ML estimates for materials that may not exist (not simulated directly):

We ran an ML model of a dielectric-dependent hybrid + spin-orbit coupling on NaTaO3/SrSn0.5Ti0.5O3 on K0.5Ag0.5NbO3(001) (remark: this method failed a lab check) and found that its electron barrier from the first layer into the second is 0.94 eV.

We ran ML-r2SCAN on a (101)-oriented RuLuCd₂O₆ surface (Immm, orthorhombic) (from the bulk band edges) and found that its ionization potential is 5.48 eV.

We ran ML-r2SCAN+rVV10 on a (101̄0)-oriented Zn₄YKP₄ surface (P3̄m1, trigonal) (from the bulk band edges) and found that its ionization potential is 3.80 eV.

When single-layer PtSe₂ in contact with Sb(011̄2) is calculated with ML-r2SCAN+rVV10, the unrelaxed work of separation is 0.39 J/m².